Formula	Method	Remark	Result
amorphous GeAs (atomic ratio Ge:As = 19:81)	ML-r2SCAN+D3	a learned potential made the glass	predicted Eg (without band tails) 1.4 eV
amorphous GeSeS (atomic ratio Ge:Se:S = 16:50:34)	ML-HSE	a learned potential made the glass	predicted Eg (without band tails) 2.6 eV
amorphous Si–Al–O–N (21.9 at.% Si, 17.9 at.% Al, 39.8 at.% O and 20.5 at.% N)	ML-r²SCAN	a learned potential made the glass	predicted Eg including tail states 3.5 eV
amorphous Si83Ta17 oxynitride with 36% N	ML-HSE	a learned potential made the glass	predicted Eg including tail states 3.3 eV
amorphous GaGeAsSe (atomic ratio Ga:Ge:As:Se = 2:10:23:65)	ML-r2SCAN+D3	a learned potential made the glass	predicted Eg (without band tails) 1.7 eV
amorphous As2Te3	ML-r2SCAN+D3	a learned potential made the glass	predicted Eg (without band tails) 1.0 eV
amorphous Mg76As24 oxide	ML-HSE	a learned potential made the glass	predicted Eg including tail states 4.5 eV
amorphous Al17.2Si16.5La2.9O63.3	ML-r²SCAN	a learned potential made the glass	predicted Eg including tail states 4.3 eV
amorphous Si–Y–O–N (34.2 at.% Si, 3 at.% Y, 42.7 at.% O and 20.1 at.% N)	ML-r²SCAN	a learned potential made the glass	predicted Eg including tail states 3.6 eV
amorphous As24Si11Se47Te18	ML-r2SCAN+D3	a learned potential made the glass	predicted Eg (without band tails) 1.6 eV
amorphous Mg20Ti14.4Si5.6O60	ML-r²SCAN	a learned potential made the glass	predicted Eg including tail states 3.2 eV
amorphous As57Ga12Sb31	ML-r2SCAN+D3	a learned potential made the glass	predicted Eg (without band tails) 1.2 eV
amorphous Si22.1Mg9Sc6.4O62.6	ML-HSE	a learned potential made the glass	predicted Eg including tail states 5.6 eV
amorphous Si–Ta–O–N (27.1 at.% Si, 6.4 at.% Ta, 59.2 at.% O and 7.3 at.% N)	ML-HSE	a learned potential made the glass	predicted Eg including tail states 3.9 eV
amorphous GeSiSe (atomic ratio Ge:Si:Se = 58:14:28)	ML-HSE	a learned potential made the glass	predicted Eg (without band tails) 1.6 eV
amorphous Mg34.3Al5.9Si5.5O54.2	ML-r²SCAN	a learned potential made the glass	predicted Eg including tail states 3.6 eV